Learned estimates of DFT results (not first-principles results)

ML-r2SCAN predicts that C3Ca3Se [P-6m2] has a CBM effective mass of 1.1 m_0.
ML-r2SCAN predicts that La2Ti2Al6N6O7 [Pmmn] has a CBM effective mass of 1.2 m_0.
ML-r2SCAN gives Ge2RhSrZn [I-4m2] a predicted E_g of 0.0 eV.
ML-r2SCAN gives an AsFeNi(11-22) slab [P-62m] a r2SCAN E_ad(CH3) of 0.4 eV.